Estimated by a model fitted to DFT

- InGaZnO4 (P2/m), complex of arsenic replacing an indium atom and lanthanum on the indium site, an ordered alloy: ML-predicted HSE06 binding energy with the Fermi level at the valence band's top 0.12 eV
- monoclinic ZrO2, Ga on Zr's site next to Si on O's site: surrogate HSE06 (remark: shallow levels aren't counted) thermodynamic +5/+3 level above the valence band 2.21 eV
- α-GaN, Mn replacing a Ga atom next to S at a N site: surrogate HSE06 charge-conserving binding energy for Mn_Ga(0) + S_N(+1) → Mn_Ga–S_N(+1) 0.48 eV
- cubic BAs (F-43m), Cl on As's site next to interstitial Mn: ML-estimated HSE06 energy lowering upon pairing, Cl_As(0) + Mn_i(0) + e⁻ → Cl_As–Mn_i(-1) 1.02 eV
- monoclinic HfO2 (P21/c), Cu_Hf substitution beside Ba substituting for Hf: ML-HSE06 (remark: shallow levels aren't counted) 0/-1 level relative to the VBM 0.89 eV
- cubic diamond (C), Ag_C-V_C pair: estimated HSE06 (remark: shallow levels aren't counted) CBM-referenced depth of ε(-3/-4) 0.25 eV
- beta-Ga2O3, nearest-neighbor pair of a Li_i interstitial and a Ga atom at an interstitial site: estimated HSE06 (remark: shallow levels aren't counted) transition level above valence band (+2/0) 4.13 eV
- α-Al2O3, Ti in place of one Al atom next to interstitial Ni: ML-predicted HSE06 binding energy for E_F pinned at the valence band's top -1.48 eV
- Ge-I, Mg on Ge's site next to Sb on Ge's site: ML-estimated HSE06 binding energy with pair and constituents neutral 1.56 eV
- rutile TiO₂ (No. 136), migration of the vanadium interstitial, triply positive: estimated r²SCAN migration barrier 1.13 eV
- wurtzite ZnO (P63mc), nearest-neighbour pair of Sn on the Zn sublattice and an extra O atom between lattice sites: ML-predicted HSE06 fixed-charge binding energy (q = 0) 0.7 eV
- bixbyite Y2O3, H_i defect as a nearest neighbour of a single H interstitial: ML-estimated HSE06 fixed-charge binding energy for H_i(-1) + H_i(+1) → H_i–H_i(0) 0.89 eV
- SiC (P63mc), +1 state of La interstitial, 4H: ML-r2SCAN rate-limiting migration barrier 2.22 eV
- alpha-quartz SiO2 (P3221), Ag on Si's site next to interstitial O: ML-HSE06 (remark: shallow levels aren't counted) transition level for -3/-5 relative to the VBM 5.79 eV
- HfZrO4 (Pc), Zn substituting for Zr next to a single F atom replacing O, an ordered alloy: surrogate HSE06 (remark: shallow levels aren't counted) energy of the -1/-3 transition above the valence band top 5.25 eV
- zinc-blende GaP (F-43m), single Se atom replacing P next to the Zr_Ga substitutional defect: estimated HSE06 neutral binding energy 0.93 eV
- rutile SnO2 (P42/mnm), Ca on Sn's site next to interstitial vanadium (V, which isn't a vacancy): estimated HSE06 hybrid DFT binding energy for neutral pair from neutral constituents (energy cost of separating the pair) 5.67 eV
- orthorhombic Si2N2O, substitutional Sr on the Si site with B on the Si sublattice as its nearest neighbour: ML-HSE06 (remark: shallow levels aren't counted) depth of the -1/-2 level below the CBM 3.93 eV
- Y3Al5O12, diffusing Sb interstitials carrying total charge +3, garnet: ML-estimated HSE06 migration enthalpy 1.32 eV
- bulk hexagonal BN, nearest-neighbor pair of Ga replacing a N atom and C on the N site: ML-estimated HSE06 (remark: shallow levels aren't counted) +1/0 level, VBM-referenced 2.11 eV
- zircon, ZrSiO4, Li on Si's site next to Re on Si's site: ML-predicted HSE06 (remark: shallow levels aren't counted) +3/+2 ionization level above the VBM 0.57 eV
- rhombohedral LaAlO3, Li on the La site paired with a Be_i interstitial: estimated HSE06 binding energy (positive if they attract) (Li_La(-1) + Be_i(+2) → Li_La–Be_i(+1)) 1.61 eV
- silicon, single C interstitial with a vacant Si site as its nearest neighbour: ML-predicted HSE06 energy gain upon v_Si(-1) + C_i(0) → v_Si–C_i(-1) 3 eV
- Ru (P63/mmc), Br on the Ru site paired with a Ru vacancy, hcp: estimated r2SCAN rate-limiting migration barrier 2.01 eV
- Cu2O, mobile interstitial Cr with charge +3, cuprite: ML-estimated r2SCAN migration enthalpy 0.77 eV
- bixbyite In2O3 (Ia-3), 1NN complex of La substituting for In with Ti occupying one In site: ML-HSE06 equilibrium binding energy at mid-gap 0.18 eV
- zinc-blende CdTe, lanthanum atom occupying a cadmium site beside germanium substituting for cadmium: estimated HSE06 binding energy of the pair in charge state +3 -0.4 eV
- zinc-blende GaAs (F-43m), Cr at an interstitial site in the first coordination shell of the Na interstitial: ML-HSE06 (remark: shallow levels aren't counted) +2/+1 charge-state transition energy above the VBM 0.62 eV
- β-Si3N4, 1NN complex of Ca at a site normally held by Si with Fe at a site normally held by Si: ML-estimated HSE06 (remark: shallow levels aren't counted) transition level below conduction band (-2/-3) 2.88 eV
- 2H-MoS2, first-neighbour pair formed by an extra H atom between lattice sites and one B atom in place of a host Mo atom: estimated HSE06 energy gain upon B_Mo(-1) + H_i(+1) → B_Mo–H_i(0) 1.41 eV
- C-type Sc2O3, Zr on Sc's site next to interstitial H: estimated HSE06 (remark: shallow levels aren't counted) transition level above valence band (0/-2) 5.5 eV
- zinc-blende GaSb, Zr substituting for Ga and Zn occupying one Ga site side by side: ML-HSE06 reaction energy gain for Zn_Ga(-1) + Zr_Ga(+1) → Zn_Ga–Zr_Ga(0) 0.24 eV